# Neural-network predictions for known or invented materials

orthorhombic CsV(HPO3)2 in Cmc21, #36, neutral H-site vacancy (v_H), H-rich
functional: ML-r2SCAN+U
energy of formation: 1.56 eV

MoSi2(110) (I4/mmm) on top of SnO2(100) (P42/mnm), fit 3
functional: ML-r2SCAN+rVV10
remark: this method failed a lab check
work of separation per unit area: 2.06 J m-2

Bi2S6O21 in P-1, (001) surface
functional: ML-r2SCAN
valence band maximum below the vacuum level: 9.17 eV

cubic chromium(II) selenide in Fm-3m, #225
functional: ML-r2SCAN
plasma frequency ω_p: 4.29 eV

Cu2HgIn2S5 in C2, at 300 K
functional: ML-r2SCAN
κ_L (isotopically pure): 1.85 W/m-K

monoclinic Ca9La4Hf2O19 in P21/m, #11
functional: ML-r2SCAN0
high-frequency dielectric constant ε_∞: 3.42

Immm Na2PtO2(011) on Fm-3m MgO(100)
functional: ML-r2SCAN+rVV10 with HSE06 band edges
valence band lineup (Na2PtO2 measured from MgO): 1.74 eV

orthorhombic CsNa2BO3 in Pmmn, #59, substitutional Br on the O site (Br_O)
functional: ML-r2SCAN with HSE06 band edges
remark: further charges may be stable
(+1/0) level relative to the valence band maximum: 4.00 eV

tetragonal YZr2N3 in P4/nmm, #129, (201) face
functional: ML-r2SCAN
workfunction: 1.88 eV

monoclinic Na4MgP6O18 in C2/c, #15
functional: ML-r2SCAN
m_e*: 0.54 m0

In0.4375Al0.5625As/GaAs0.8125P0.1875 interface, pseudomorphic on InP(001)
functional: ML-HSE06 with spin–orbit coupling
remark: this method failed a lab check
valence band lineup (In0.4375Al0.5625As measured from GaAs0.8125P0.1875): -0.45 eV

a-B-Ba-O (cation ratio B:Ba = 60:40)
functional: ML-r2SCAN+rVV10
remark: a learned potential made the glass
Young's modulus: 42.7 GPa

triclinic TaMoReS6 in P1, #1, S-site vacancy (V_S)
functional: ML-DD-RSH-CAM
remark: further charges may be stable
(+1/0) level relative to the valence band maximum: 0.30 eV

monoclinic Sr2CeCu2S5 in C2/m, #12
functional: ML-r2SCAN
m_h*: 1.54 m0

In0.375Ga0.625As0.75P0.25/Al0.625Ga0.375As interface, pseudomorphic on GaAs(110)
functional: ML-HSE06 with spin–orbit coupling
remark: this method failed a lab check
conduction band lineup (Al0.625Ga0.375As measured from In0.375Ga0.625As0.75P0.25): 0.43 eV

TiBi7 in Im-3m, Ti and Bi on each other's sites, charge: 0
functional: ML-r2SCAN
defect formation energy E_form of a closely spaced antisite pair: 1.52 eV

rhombohedral Y5Al2C3 in R-3m, #166
functional: ML-r2SCAN
remark: without LO-TO splitting
top zone-centre optical mode: 508 cm-1

cubic Ac3PaN4 in Pm-3m, #221, (210) face
functional: ML-r2SCAN
ΔE_ads(NH3) at the r²SCAN level: -0.87 eV

orthorhombic manganese uranate in Imma, #74, neutral U-site vacancy (V_U), U-rich
functional: ML-r2SCAN+U
energy of formation: 11.53 eV

ScTi6Al5 in Fddd
functional: ML-r2SCAN
ΔE_f: -0.36 eV per atom

tetragonal Hf4MgAl2Ni in I4/mmm, #139, neutral Mg-site vacancy (V_Mg), Mg-rich
functional: ML-r2SCAN
energy of formation: 1.08 eV

Cu3GaAl2Se6 in C2, Mg on Ga's site
functional: ML-r2SCAN with HSE06 band edges
remark: further charges may be stable
(0/−1) level relative to the valence band maximum: 0.07 eV

orthorhombic MgInF5 in C2221, #20, F interstitial (F_i)
functional: ML-HSE06
remark: further charges may be stable
(0/−1) level relative to the valence band maximum: 2.68 eV

hexagonal Sr5P3H in P63/mcm, #193
functional: ML-HSE06
high-frequency dielectric constant ε_∞: 7.27